# Machine-learning estimates for known or invented materials (not simulated directly)

Calculations on the 1L SnSe2/ZrSiSe interface with ML-r2SCAN+rVV10 with HSE06 band edges (remark: this method failed a lab check) yield an electron injection barrier of 0.21 eV.